| Crystal | Method | Remark | εs |
|---|---|---|---|
| glassy P0.33Si0.3Ga0.23Sn0.14O2.05 | ML-r²SCAN | a learned potential made the glass | 6.00 |